# A fitted model's guesses for materials that may not exist (not simulated directly)

compound; symmetry; method; elastic constant (C13) [GPa]
In3Sr3Ba2Si4; P-62m; ML-r2SCAN; 20
Ga2Cu2La; P4/nmm; ML-r2SCAN; 79